AlAs0.9375P0.0625/CdS0.75Se0.25 on GaAs(001) / ML-HSE06+SOC (remark: this method failed a lab check) / electron barrier from the first layer into the second -0.9 eV
Cd1 Cl4 H2 in Fddd / ML-r2SCAN meta-GGA / hole mass 3.0 m_e
a-In0.6Zn0.4O1.3 on top of 4H-SiC / ML-r2SCAN with hybrid band edges (remark: a learned potential made the glass; this method failed a lab check) / electron barrier -1.8 eV
2L-Y3Te4 / ML-r2SCAN+rVV10 (remark: this method failed a lab check) / work of separation 0.29 J/m²